# ML estimates for possibly hypothetical materials

Zn₅O₄ in Pc, #7 by ML-DFT (r2SCAN) → estimated band gap 0.00 eV
Co₂As₂P in P1, #1 by ML-DFT (r2SCAN) → estimated band gap 0.00 eV
Sr₅PdGa₄ in P4/mmm, #123 by ML-DFT (r2SCAN) → estimated band gap 0.00 eV
La₃MnGa₃ in C2/m, #12 by ML-DFT (r2SCAN) → estimated band gap 0.00 eV
VReNi₆ in P6̄m2, #187 by ML-DFT (r2SCAN) → estimated band gap 0.00 eV
RhZrTe₄ in C2/m, #12 by ML-r2SCAN+rVV10 → estimated band gap 0.00 eV
Ca2LaSnO in P4/mmm by ML-DFT (r2SCAN) → estimated band gap 0.00 eV
BiFe₆O₈Br in Fm3̄m, #225 by ML-r2SCAN+U → estimated band gap 1.55 eV